Surrogate-model predictions.

We ran ML-r²SCAN on the (010) facet of In₇Gd₂₄BO₄₈ (Cm) and found that its surface energy is 1.25 J m-2. When the (011) facet of Zn₃Hf (Pmmn) is calculated with ML-r²SCAN+rVV10, the surface energy is 1.70 J m-2. We ran ML-r²SCAN on the (001) facet of Ni₃Sr₄O₁₀ (Pbca) and found that its surface energy is 0.82 J m-2. When the (51-2) surface of Sr3PdGe3 (C2/m) is calculated with ML-r²SCAN, the surface energy is 0.68 J m-2.